| formula | theory | remark | zero-frequency dielectric constant |
|---|---|---|---|
| non-crystalline Zr0.37Al0.25Ta0.21Y0.17O1.895 | ML-r²SCAN | a learned potential made the glass | 18.4 |
| non-crystalline Zr0.77Sr0.16Ge0.07O1.84 | ML-r²SCAN | a learned potential made the glass | 20.1 |